| formula | symmetry | method | mean electron mass [m_e] |
|---|---|---|---|
| orthorhombic BaYAgTeSe₂ | Cmcm | ML-r2SCAN+rVV10 | 0.7 |